an ML model of a learned potential predicts that amorphous Y₂O₃/TiO₂-doped SiO₂ (8.7 mol% Y₂O₃ and 4.3 mol% TiO₂) has a dens. of 2.63 g/cm^3.